Estimates for ideal, clean interfaces

Q: What does surrogate r2SCAN+rVV10 give for a Lu(10-11) (P6_3/mmc)/HfSiO4(100) (I4_1/amd) stack (remark: this method failed a lab check: work of separation)?
A: The work per unit area to separate the interface into two free surfaces is 1.9 J/m2.

Q: What does surrogate r2SCAN+rVV10 give for P4/mmm TiAlN2(001) [rock salt (100)] on I-4 Ni3P(110)?
A: The work per unit area to separate the interface into two free surfaces is 3.13 J/m2.

Task: estimate the surrogate r2SCAN+rVV10 result for a CeO2(111) (Fm-3m)/SrTe(100) (Fm-3m) stack.
Answer: work per unit area to separate the interface into two free surfaces 0.72 J/m2

Task: estimate the surrogate r2SCAN+rVV10 result for a Cu(111) (Fm-3m)/AgAlS2(101) (I-42d) stack (remark: this method failed a lab check: work of separation).
Answer: work per unit area to separate the interface into two free surfaces 1.45 J/m2